# Machine-learning estimates (not calculations)

Crystal & Space group & Case & Method & Remark & Result \\
\hline
Nb$_3$Ga on an In$_2$AsP(110) substrate & - & - & ML-r2SCAN & - & energy per unit interface area 0.23 J m-2 \\
UCe$_3$Tl$_3$S$_8$ & #166 & - & ML-HSE06 & - & predicted electronic band gap 2.35 eV \\
Si$_{0.59}$Sr$_{0.37}$Ta$_{0.04}$O$_{1.33}$N$_{0.22}$ glass & - & - & ML-HSE06 & a learned potential made the glass & predicted E$_g$ including tail states 4.53 eV \\
Sn$_3$Pd$_2$Ba$_2$ & #12 & - & ML-r2SCAN & - & ħω_p 3.49 eV \\
HfBaNaSbSe$_6$ & #131 & - & ML-HSE06 & without LO-TO splitting & highest optical phonon frequency at Γ 262 1/cm \\
YGaO$_3$/sodium tantalate heterostructure, pseudomorphic on Na$_{0.5}$Ag$_{0.5}$SbO$_3$(001) & - & - & an ML model of a dielectric-dependent hybrid+SOC & this method failed a lab check & valence band offset (first layer relative to the second layer) 0.18 eV \\
CuAu electrode on amorphous zirconia & - & - & ML-r2SCAN & a learned potential made the glass; this method failed a lab check & Φ$_m$,eff 4.46 eV \\
ordered Mg$_{0.5}$Cd$_{0.5}$Te & #122 & Li$_{Cd}$ defect, in the growth that favours it most & ML-r2SCAN+rVV10 with HSE06 band edges & further charges may be stable & formation energy (E$_F$ = E$_g$/2) 0.18 eV \\
Sn$_2$Pd$_8$As & #123 & - & ML-r2SCAN & - & shear elastic modulus 56 GPa \\
ZrBa$_4$S$_6$ & #167 & - & ML-r2SCAN+rVV10 & without LO-TO splitting & highest optical phonon frequency at Γ 315 1/cm \\
(201) Ti$_7$SnO$_{16}$ surface & #10 & - & ML-r2SCAN & - & CO adsorption energy using the regularized-restored SCAN (r²SCAN) functional -0.51 eV \\
V3CTe2 & Immm & - & ML-r2SCAN+rVV10 & - & bulk modulus 67 GPa \\
BaPdF$_6$ & #69 & - & ML-r2SCAN & - & m$_h$* 6.1 m0 \\
Lu6In5SbO18 & P1 & (100) surface & ML-r2SCAN & - & surface energy per unit area 1.04 J m-2 \\
Ag$_4$Ga$_3$K$_3$F$_8$ & #83 & - & ML-r2SCAN, quasi-harmonic to first order & - & mean linear thermal expansion coefficient at 300 K from r2SCAN 25.7 ×10⁻⁶ K⁻¹ \\
LuHCl & R-3m & - & ML-r2SCAN & - & bulk resistivity at room temperature 94 micro-ohm cm \\
AgO$_4$F & #12 & - & ML-r2SCAN+rVV10 & - & m$_h$* 3.22 m0 \\
S$_{50}$Zr$_{28}$Ga$_{18}$Ag$_4$ glass & - & - & ML-r2SCAN with HSE06's shift & a learned potential made the glass; this method failed a lab check & predicted Tauc optical gap 2.16 eV \\
NbPd & #62 & - & ML-r2SCAN & - & predicted electronic band gap 0.00 eV \\
AgPd$_2$Sc & #123 & - & ML-r2SCAN & - & bulk modulus 139 GPa \\
barium hexatitanate (BaTi$_6$O$_{13}$) & #2 & - & ML-r2SCAN & - & m$_h$* 5.1 m0 \\
rhombohedral gallium oxide (01-12)/cubic lanthanum oxide (110) junction & - & - & ML-r2SCAN+rVV10 & this method failed a lab check & W$_{sep}$ 1.58 J m-2 \\
dinickel boride on a β-Ga$_2$O$_3$(001) substrate & - & - & ML-r2SCAN with HSE06 band edges & this method failed a lab check & Schottky barrier to the conduction band 0.57 eV \\
molybdenum(111) contact on ditellurium pentoxide (001) & - & - & ML-r2SCAN+rVV10 with HSE06 band edges & this method failed a lab check & Schottky barrier to the conduction band 0.66 eV \\
FeCr$_4$VNb$_4$O$_{18}$ & #187 & - & ML-r2SCAN+U & - & m$_h$* 11.0 m0 \\
film of germanium selenide (001) on Al$_5$C$_3$N(0001) & - & - & ML-r2SCAN+rVV10 with HSE06 band edges & - & valence band offset (film relative to the substrate) 0.28 eV \\
amorphous Si95Zr5 oxynitride with 22% N & - & - & ML-r2SCAN & a learned potential made the glass & ε(0) 5.18 \\
β-AlIn0.5Ga0.5O3/β-Al0.25In0.5Ga1.25O3 on β-AlIn0.25Ga0.75O3(010) & - & - & an ML model of a dielectric-dependent hybrid+SOC & this method failed a lab check & conduction band offset (second layer relative to the first layer) -0.33 eV \\
Po$_{16}$Cu$_2$Zr$_3$O$_{40}$ & #87 & - & ML-r2SCAN & - & bulk modulus 97 GPa \\
Ga$_2$O$_3$-Al$_2$O$_3$ glass (molar ratio 86:14) & - & - & ML-r2SCAN+rVV10 & a learned potential made the glass & per-atom formation energy -2.17 eV/atom \\
ScIn(BO3)2 & R-3 & - & ML-r2SCAN & - & m$_h$* 2.07 m0 \\
ZrMn6P4 & P-6m2 & - & ML-r2SCAN & - & shear elastic modulus 91 GPa \\